Estimates, from a fitted model

ML-estimated incompressibility [GPa]
CInP<sub>2</sub> = 54
Nb<sub>0.14</sub>B<sub>2</sub>Mo<sub>0.86</sub> = 283
V<sub>2</sub>Y = 88
Rb2IrO3 = 46.8
ClH<sub>4</sub>NO<sub>6</sub>P<sub>4</sub> = 18.0
O<sub>0.01</sub>S<sub>0.99</sub> = 9.1
monoclinic AuCsO<sub>2</sub> [P2<sub>1</sub>/c, monoclinic] = 26.9
Ni<sub>0.05</sub>Rh<sub>0.95</sub> = 263
cubic phosphorus monoxide [Fm-3m, cubic] = 14.3
tetragonal Si<sub>4</sub>Sr [I4/mmm, tetragonal] = 70
EuFe<sub>4</sub>KP<sub>4</sub> = 65
LiO<sub>2</sub>Pr = 109
Ca<sub>2</sub>CrO<sub>6</sub>Re = 181
tetragonal BBaBrTe<sub>2</sub> [I4/mmm, tetragonal] = 20.1
Al<sub>8</sub>Ce<sub>2</sub>Ir = 92
Fe<sub>8</sub>Hf<sub>3</sub>V = 180
Ge<sub>0.96</sub>Ga<sub>0.04</sub>Te = 36.5
As<sub>6</sub>GeO<sub>24</sub>Ti<sub>4</sub> = 71
PtSnZr = 142
B<sub>2</sub>BaRu<sub>6</sub> = 186
Cl<sub>5</sub>N<sub>7</sub> = 6.5
Cs4LaRe2Br15 = 12.6
beryllium ferrite = 194
AlW3 = 271